HfO2–TiO2–GeO2 glass (58 mol% HfO2, 37 mol% TiO2, 5 mol% GeO2) by ML-r2SCAN+rVV10 (remark: a learned potential made the glass) -> formation energy relative to the pure elements -3.48 eV/atom
Si85C15 glass (mass density 2.267 g cm⁻³) by ML-r2SCAN+rVV10 (remark: a learned potential made the glass) -> formation energy relative to the pure elements 0.31 eV/atom
Sb4Te36S60 glass (at.%) by ML-r2SCAN+rVV10 (remark: a learned potential made the glass) -> formation energy relative to the pure elements 0.12 eV/atom
B81Si19 glass (mass density 2.826 g cm⁻³) by ML-r2SCAN+rVV10 (remark: a learned potential made the glass) -> formation energy relative to the pure elements 0.28 eV/atom
SnO2–In2O3–MgO glass (58.2 mol% SnO2, 21.2 mol% In2O3, 20.6 mol% MgO) by ML-r2SCAN+rVV10 (remark: a learned potential made the glass) -> formation energy relative to the pure elements -1.92 eV/atom
Si0.62Ca0.38O1.26N0.24 glass by ML-r2SCAN+rVV10 (remark: a learned potential made the glass) -> formation energy relative to the pure elements -2.84 eV/atom
Zr63Si31O6 glass (at.%, mass density 2.482 g cm⁻³) by ML-r2SCAN+rVV10 (remark: a learned potential made the glass) -> formation energy relative to the pure elements -0.73 eV/atom
C70Te30 glass (mass density 2.982 g cm⁻³) by ML-r2SCAN+rVV10 (remark: a learned potential made the glass) -> formation energy relative to the pure elements 0.49 eV/atom
Fe87Nb7Sc6 glass (at.%) by ML-DFT-r2SCAN (remark: a learned potential made the glass) -> formation energy relative to the pure elements 0.12 eV/atom
amorphous B54C13Si24O9 at 2.613 g/cm³ by ML-r2SCAN+rVV10 (remark: a learned potential made the glass) -> formation energy relative to the pure elements -0.06 eV/atom
Mg30Ni9Si61 glass (at.%) by ML-DFT-r2SCAN (remark: a learned potential made the glass) -> formation energy relative to the pure elements 0.01 eV/atom
In55Ge25As4Te16 glass (at.%) by ML-r2SCAN+rVV10 (remark: a learned potential made the glass) -> formation energy relative to the pure elements -0.05 eV/atom
amorphous Si44Ta56 at 2.661 g/cm³ by ML-r2SCAN+rVV10 (remark: a learned potential made the glass) -> formation energy relative to the pure elements -0.01 eV/atom
amorphous Sb48Ge37Se15 by ML-r2SCAN+rVV10 (remark: a learned potential made the glass) -> formation energy relative to the pure elements 0.09 eV/atom
W45Fe33B22 glass (at.%) by ML-DFT-r2SCAN (remark: a learned potential made the glass) -> formation energy relative to the pure elements 0.17 eV/atom
amorphous Mg oxynitride with 23% N by ML-r2SCAN+rVV10 (remark: a learned potential made the glass) -> formation energy relative to the pure elements -2.17 eV/atom
amorphous Ti82Ba18 oxynitride with 57% N by ML-r2SCAN+rVV10 (remark: a learned potential made the glass) -> formation energy relative to the pure elements -2.31 eV/atom
amorphous Al70Si30 oxynitride with 44% N by ML-r2SCAN+rVV10 (remark: a learned potential made the glass) -> formation energy relative to the pure elements -2.25 eV/atom
Fe75Ta7Ge18 glass (at.%) by ML-DFT-r2SCAN (remark: a learned potential made the glass) -> formation energy relative to the pure elements 0.05 eV/atom
amorphous Si78Y17B5 oxynitride with 15% N by ML-r2SCAN+rVV10 (remark: a learned potential made the glass) -> formation energy relative to the pure elements -2.76 eV/atom
amorphous Al16Se84 by ML-r2SCAN+rVV10 (remark: a learned potential made the glass) -> formation energy relative to the pure elements -0.23 eV/atom
Zn25Ge25B16H34 glass (at.%, mass density 3.457 g cm⁻³) by ML-r2SCAN+rVV10 (remark: a learned potential made the glass) -> formation energy relative to the pure elements 0.35 eV/atom
amorphous Sr47Ta30Cu23 oxide by ML-r2SCAN+rVV10 (remark: a learned potential made the glass) -> formation energy relative to the pure elements -2.92 eV/atom
amorphous B38Al31Ti17Si14 oxide by ML-r2SCAN+rVV10 (remark: a learned potential made the glass) -> formation energy relative to the pure elements -2.92 eV/atom